Output of a DFT surrogate

When a single molybdenum impurity atom in A15 W is calculated with ML-r2SCAN meta-GGA, the enthalpy of solution from the pure element is 0.0 eV.